## GaLuO₇SbY(101) surface (C2/c, no. 15), from the bulk band edges
ML-HSE results
ionization potential: 7.87 eV